Rough figures, taken from calculations and perturbed at random

formula  space group  case  method  remark  result
rhombohedral LaAlO3  -  Sr on La's site next to a vacancy of La  approximate HSE06  -  reaction energy gain for Sr_La(-1) + v_La(-3) → Sr_La–v_La(-4) -0.23 eV
polar orthorhombic HfO2  -  Fe on interstitial sites carrying total charge +3, unpaired electrons: 1  approximate HSE06  If the spin changes on the way, to 5 unpaired electrons, the barrier in r2SCAN could be as low as 2.20 eV; If the spin changes on the way, to 5 unpaired electrons, the barrier in HSE06 could be as low as 2.04 eV; If the spin changes on the way, to 3 unpaired electrons, the barrier in r2SCAN in the smaller cell could be as low as 2.30 eV  hopping barrier for long-range diffusion (along [0 0 1]) 3.78 eV
2H-AlN  -  nearest-neighbor pair of a N vacancy and the Al vacancy  approximate HSE06  -  transition level above valence band (-1/-2) 2.45 eV
θ-Al2O3  -  complex of a vacancy left by a missing O atom and Si occupying one Al site at nearest-neighbour separation  approximate HSE06  Si_Al–v_O(-4) can rearrange into a lower defect; some electrons of Si_Al–v_O(-4) may be the host's own; Si_Al–v_O(-4) may not be converged  transition level above valence band (-1/-4) 6.85 eV
hexagonal GaN  -  indium atom occupying a gallium site paired with substitutional sulfur on the nitrogen sublattice  approximate HSE06  -  binding energy (attraction positive) for In_Ga(0) + S_N(+1) → In_Ga–S_N(+1) -0.51 eV
bixbyite In2O3  Ia-3  Mg in place of one In atom paired with a F interstitial  approximate HSE06  Mg_In–F_i can rearrange into a lower defect; F_i can rearrange into a lower defect  binding energy (positive if they attract) (Mg_In(-1) + F_i(0) → Mg_In–F_i(-1)) 0.55 eV
zinc-blende InP  F-43m  single N atom replacing P adjacent to the Zn-on-In substitution  approximate HSE06  at or just beyond a band edge in HSE06  ε(0/-1) above the valence band maximum 0.01 eV
alpha-quartz SiO2  P3221  vacancy on the Si site beside Zr replacing a Si atom  approximate HSE06  Zr_Si–v_Si can rearrange into a lower defect  fixed-charge binding energy for Zr_Si(0) + v_Si(0) → Zr_Si–v_Si(0) 2.62 eV
MgO  Fm-3m  Zr atom at an interstitial site [+4], rock-salt  approximate r2SCAN  1 of the search's elastic bands or relaxations gave no result, which could hide a lower path; r2SCAN's barrier changed by -0.43 eV from the smaller supercell to the larger, so it may not be converged in the cell's size  activation energy for migration (in all three dimensions) 4.17 eV
InGaZnO4  P2/m  vacancy left by a missing In atom as a nearest neighbour of a single Mg atom replacing Zn, an ordered alloy  approximate HSE06  Mg_Zn–v_In(-2) can rearrange into a lower defect; Mg_Zn–v_In can rearrange into a lower defect  fixed-charge binding energy for Mg_Zn(0) + v_In(-2) → Mg_Zn–v_In(-2) -0.12 eV
monoclinic ZrO2  P21/c  carbon substituting for oxygen beside a carbon atom occupying an oxygen site  approximate HSE06  a level of C_O–C_O may be missing  binding energy (attraction positive) for C_O(-2) + C_O(+3) → C_O–C_O(+1) 5.2 eV
Hf0.5Zr0.5O2 in hafnia's polar orthorhombic form, with Hf and Zr in alternate (001) planes  -  one Sr atom in place of a host Hf atom and Sc on the Hf sublattice on neighbouring sites  approximate HSE06  -  energy released by the reaction Sc_Hf(-1) + Sr_Hf(0) → Sc_Hf–Sr_Hf(-1) 0.32 eV
bulk 2H-MoS2  -  empty Mo lattice site as a nearest neighbour of one N atom in place of a host S atom  approximate HSE06  N_S–v_Mo(-1) can rearrange into a lower defect; N_S–v_Mo can rearrange into a lower defect  transition level above valence band (0/-1) -0.24 eV
monoclinic Ga2O3  -  1NN complex of Fe substituting for Ga with Li occupying one Ga site  approximate HSE06  -  reaction energy gain for Fe_Ga(+1) + Li_Ga(+1) → Fe_Ga–Li_Ga(+2) 0.4 eV
4H-SiC  -  Ge_Si substitutional defect immediately neighbouring Be at a site normally held by Si  approximate HSE06  -  complex binding energy, Be_Si(-1) + Ge_Si(0) → Be_Si–Ge_Si(-1) 0.1 eV
diamond cubic Si  -  O_i defect directly beside substitutional Te on the Si site  approximate HSE06  -  binding energy of the pair in charge state +2 -0.45 eV